At the ML-r2SCAN+rVV10 level, Fe2GeMn2 [No. 108] shows a shear modulus of 56 GPa. According to ML-r2SCAN+rVV10 with HSE06 band edges, the Hf (0001)/rock salt-structured SrO (110) interface has an electron barrier of 0.54 eV. According to ML-r2SCAN+rVV10, CuLi4Se7Ta [No. 25] has a shear modulus of 8.9 GPa. According to ML-r2SCAN+rVV10, the (01-11) surface of CaZn2(NH3)2F6 [P-3] has an ionization potential of 7.01 eV. According to ML-hybrid DFT (HSE06), the (110) AgF6IrPd surface [No. 102] (from the bulk band edges) has an ionization potential of 7.22 eV. According to ML-r2SCAN, from the Fermi surface, Fe3Zr [No. 221] has a mean plasma frequency of 4.66 eV. According to ML-r2SCAN with HSE06's shift, amorphous 49.3Ta2O5-31.3TiO2-19.4SiO2 (mol%) (remark: a learned potential made the glass; this method failed a lab check) has an estimated Tauc gap of 4.47 eV. At the ML-r2SCAN with hybrid band edges level, amorphous Al0.7Nb0.3O1.8 on Ge (remark: a learned potential made the glass; this method failed a lab check) shows an electron barrier of 1.87 eV. At the ML-r2SCAN+rVV10 level, Ru(0001) on WC-ended W2C(110) (ζ-Fe2N structure) (remark: this method failed a lab check) shows a work of separation of 4.96 J/m². At the ML-r2SCAN+rVV10 level, C3F8N3S2Si3 [No. 160] shows a formation energy of -1.79 eV/atom. According to ML-DFT (r2SCAN), Ru12Ge3As [Pmmm] has a plasma frequency of 4.13 eV. At the ML-r2SCAN, from the Fermi surface level, TiTl2Fe5Ru6Au [Cm] shows a mean plasma frequency of 2.91 eV. According to ML-DFT (r2SCAN), the (100) surface of Be2Zn2SnGe3As8 [I-4] has a surface energy of 0.84 J/m2. At the ML-DFT (r2SCAN) level, BiCs3S6Sc2 [No. 12] shows an electron effective mass of 0.97 m_e. According to ML-DFT (r2SCAN), Si at infinite dilution in Pd [No. 194] has a heat of solution from its element of -1.85 eV. At the ML-r2SCAN with HSE06 band edges level, LaCu2 on 3C-SiC(001) (remark: this method failed a lab check) shows an electron barrier of 0.50 eV. According to ML-DFT (r2SCAN), Ca4F44InZr7 [No. 72] has a plasma frequency of 0.27 eV. At the ML-DFT (r2SCAN) level, the (0001) BCa3FeO12Ti3 surface [No. 189] shows an ionization potential of 5.28 eV. According to ML-r2SCAN on a learned potential's paths, vacancy-mediated nitrogen self-diffusion in CaGa2N4Sn [No. 121] (ion charge: -3, path: the easiest) has a migration barrier of 1.13 eV. At the ML-r2SCAN+rVV10 with HSE06 band edges level, Fm-3m HfO2(110) on I-42m Ag2BaGeS4(001) shows a valence offset (film less substrate) of -2.12 eV. At the ML-r2SCAN+rVV10 level, Ni(111) on Ta2C(01−11) (anti-CdI2 structure) (remark: this method failed a lab check) shows a work of separation of 4.34 J/m². According to ML-r2SCAN with HSE06 band edges, AlN (10-10) contacted by Er3Si5 (remark: this method failed a lab check; 4f levels left out) has an electron barrier of 2.33 eV. At the ML-r2SCAN+rVV10 level, monolayer MoSSe (Se side down) on PtTe shows a unrelaxed work of separation of 0.34 J/m². At the ML-DFT (r2SCAN) level, the (111) Co3NRe2 surface [No. 213] shows a surface energy of 2.37 J/m2.